Learned estimates of DFT results for materials that may not exist (not simulated directly):

1. La2TbPr3Al2Br2F4 (P-6m2): ML-r2SCAN meta-GGA (remark: 4f levels left out) estimated E_g 0.00 eV
2. Ca3Mg3W2N8 (P-43m): ML-r2SCAN meta-GGA formation energy -1.08 eV atom⁻¹
3. Cs4(O2)6Cl (Im-3): ML-r2SCANh high-frequency relative permittivity 2.79
4. Sr3Cu2Sc2O5S2 (I4/mmm): ML-HSE06 hybrid DFT high-frequency relative permittivity 4.72
5. Mg3Au8Zn3 (C2/m): ML-r2SCAN meta-GGA Drude plasma frequency 6.33 eV
6. Fm-3m barium sulfide (100) on I-4 boron arsenate (100): ML-r2SCAN+rVV10 (remark: this method failed a lab check) work of separation W_sep 0.32 J m⁻²
7. amorphous Ge17As34Se29Te20: ML-r2SCAN with HSE06's shift (remark: a learned potential made the glass; this method failed a lab check) estimated E_Tauc 1.01 eV
8. VRhTe4 bilayer: ML-r2SCAN+rVV10 (remark: this method failed a lab check) ideal work of separation 0.417 J m⁻²
9. Rb2S3 (Cmc21), S vacancy: ML-HSE06 hybrid DFT (remark: further charges may be stable) donor level (+1/0) above E_v 0.24 eV
10. F-43m boron phosphide (110) on P63/mmc palladium monotelluride (10-10): ML-r2SCAN+rVV10 (remark: this method failed a lab check) work of separation W_sep 1.19 J m⁻²
11. P-3m1 Li2CeP2 (10-11)/P-4m2 InGaP2 (100) [zincblende (110)] interface: ML-r2SCAN+rVV10 with HSE06 band edges valence band step from InGaP2 to Li2CeP2 -0.31 eV
12. RbZn4(BO3)3 (P2/c), (101) surface, from the bulk band edges: ML-r2SCAN meta-GGA VBM depth below vacuum 6.41 eV
13. HgBeSe2 (Pca21): ML-r2SCAN meta-GGA formation energy -0.57 eV atom⁻¹
14. silicon (110) contacted by Hf2Ni, with segregated Au: ML-r2SCAN meta-GGA interface energy -0.12 J m⁻²
15. Nb, dilute Cu impurity: ML-r2SCAN meta-GGA heat of solution with respect to the pure elemental solute 0.46 eV
16. P4/mmm K2PtCl4(111) on Pnma SrIn2O4(001): ML-r2SCAN+rVV10 with HSE06 band edges valence band step from SrIn2O4 to K2PtCl4 0.16 eV
17. Sc3Pd2Ag (P4/mmm): ML-r2SCAN meta-GGA formation energy -0.70 eV atom⁻¹
18. Ba3PCl2 (Fddd): ML-r2SCAN+rVV10 estimated E_g 0.00 eV
19. C14H10CdN6O6 (C2/c): ML-r2SCAN+rVV10 m_e* 9.3 m_0
20. SrHgS2 (C2/m): ML-DFT (PBEsol) estimated E_g 1.96 eV
21. BaSb2As2Pb2O11 (P-1): ML-r2SCAN meta-GGA (remark: without LO-TO splitting) highest Γ-point phonon frequency 834 cm-1
22. K3BiO3 (I-43m): ML-r2SCAN+rVV10 shear modulus 17.1 GPa
23. LiHf4Se8 (P21): ML-r2SCAN meta-GGA incompressibility 35.2 GPa
24. interface of Ga0.0625In0.9375As with Cd0.9375Hg0.0625Se, pseudomorphic on InP(110): ML-HSE06 + SOC (remark: this method failed a lab check) valence band step from Hg0.0625Cd0.9375Se to In0.9375Ga0.0625As 0.78 eV
25. CaIn2Se4 bilayer: ML-r2SCAN+rVV10 (remark: this method failed a lab check) ideal work of separation 0.264 J m⁻²
26. a-Ti0.8Sr0.2O1.8 on a 3C-SiC substrate: ML-r2SCAN with hybrid band edges (remark: a learned potential made the glass; this method failed a lab check) conduction band offset (Ti0.8Sr0.2O1.8 minus 3C-SiC) 1.25 eV
27. Zr4CuO9 (Fdd2): ML-r2SCAN meta-GGA average linear thermal expansion coefficient at 300 K 7.6 ppm/°C
28. crystalline MoZr on amorphous HfO2: ML-r2SCAN meta-GGA (remark: a learned potential made the glass; this method failed a lab check) effective metal work function 3.64 eV
29. glassy 25.3Al2O3·42.5SiO2·11.6B2O3·20.5BaO: ML-r2SCAN with HSE06's shift (remark: a learned potential made the glass; this method failed a lab check) estimated E_Tauc 6.45 eV
30. amorphous Al55Si45 oxynitride with 19% N: ML-r2SCAN with HSE06's shift (remark: a learned potential made the glass; this method failed a lab check) estimated E_Tauc 5.58 eV
31. Ga3SeS4 (Cc), (010) surface: ML-r2SCAN meta-GGA γ_surf 0.34 J m⁻²
32. Tb3In6AuS14 (I-4), (101) surface: ML-r2SCAN meta-GGA (remark: 4f levels left out) VBM depth below vacuum 5.75 eV